ZrBaTeO₆ [P3̄1c]
functional: ML-DD-RSH-CAM with spin-orbit coupling
predicted VBM–CBM gap: 6.55 eV

Al₂Ba₂Te₅ [R3̄m]
functional: ML-HSE06 hybrid DFT
predicted VBM–CBM gap: 1.21 eV

YV₂O [Cmme]
functional: ML-HSE06 hybrid DFT
predicted VBM–CBM gap: 0.00 eV

Mo₂W₅S₁₄ [Ama2]
functional: ML-HSE06 hybrid DFT
predicted VBM–CBM gap: 1.54 eV

CuTl2S4 [P-42m]
functional: ML-HSE06 hybrid DFT
predicted VBM–CBM gap: 0.00 eV

GeIBr [Fdd2]
functional: ML-HSE06 hybrid DFT
predicted VBM–CBM gap: 2.84 eV

La₄Si₂C [Cmce]
functional: ML-HSE06 hybrid DFT
predicted VBM–CBM gap: 0.00 eV

ZrY₂Se₅ [Cmcm]
functional: ML-GW (G0W0 from r²SCAN)
predicted VBM–CBM gap: 2.40 eV

Li₃KFr₆F₁₀ [P2₁/m]
functional: ML-HSE06 hybrid DFT
predicted VBM–CBM gap: 6.86 eV

CuCsS [Cmcm]
functional: ML-HSE06 hybrid DFT
predicted VBM–CBM gap: 2.59 eV

RhNaK₂Cl₆ [P3m1]
functional: ML-HSE06 hybrid DFT
predicted VBM–CBM gap: 3.30 eV

Ni₈CsH [R3̄]
functional: ML-HSEsol
predicted VBM–CBM gap: 0.00 eV

HgCsBr₂F [P2₁/m]
functional: ML-HSE06 hybrid DFT
predicted VBM–CBM gap: 3.33 eV

Al72O71N24S [Cm]
functional: ML-HSE06 hybrid DFT
predicted VBM–CBM gap: 4.89 eV

MgGa2WN4 [P63/mmc]
functional: ML-HSE06 hybrid DFT
predicted VBM–CBM gap: 1.41 eV

GaSbOS3 [P1]
functional: ML-HSE06 hybrid DFT
predicted VBM–CBM gap: 2.69 eV

NaSr4SiSe4 [Pban]
functional: ML-HSE06 hybrid DFT
predicted VBM–CBM gap: 1.58 eV

Hf₂PbBaO₂S₄ [Pmn2₁]
functional: ML-HSEsol
predicted VBM–CBM gap: 2.33 eV

Hf₂GeO₆ [Pbcn]
functional: ML-HSE06 hybrid DFT
predicted VBM–CBM gap: 5.92 eV

Ta₂CdTe₆ [P4₂/mnm]
functional: ML-HSE06 hybrid DFT
predicted VBM–CBM gap: 0.00 eV

AgAc₂PO₂ [P6₃/mmc]
functional: ML-G0W0 with spin-orbit coupling
predicted VBM–CBM gap: 1.01 eV

Na₂Se·5H₂O [Cmcm]
functional: ML-HSE06 hybrid DFT
predicted VBM–CBM gap: 4.29 eV

C₆H₄Cl₂MnN₂ [P1̄]
functional: ML-HSE06 hybrid DFT
predicted VBM–CBM gap: 3.26 eV

NaInO [C2/m]
functional: ML-HSE06 hybrid DFT
predicted VBM–CBM gap: 0.26 eV